Estimates for ideal, clean interfaces

{"formula": "Al(111) on ZrSiO4(101) (zircon structure)", "xc": "estimated r²SCAN+rVV10", "remark": "this method failed a lab check: a work of adhesion's change between two substrates", "interface separation energy [J/m2]": 1.15}
{"formula": "PbS(110) (Fm3̄m) covered by NaBr(110) (Fm3̄m)", "xc": "estimated r²SCAN+rVV10", "work of separation per unit area [J/m2]": 0.71}